| Crystal | Space group | System | Theory | Result |
|---|---|---|---|---|
| Al₃Ge₃Li₄Nb₅O₂₅ | No. 1 | - | ML-DFT (r2SCAN) | formation enthalpy -2.65 eV atom⁻¹ |
| PtAl₂–Si(100) interface, with Sb segregation | - | - | ML-DFT (r2SCAN) | areal energy density of the interface 1.08 J/m^2 |
| Sb2MnSeO8 | I4/mmm | - | ML-r²SCAN+U | plasma energy ħω_p 1.38 eV |
| Mg₂₃SnU₆ | No. 225 | neutral U vacancy (V_U), U-rich | ML-DFT (r2SCAN) | defect formation energy 1.58 eV |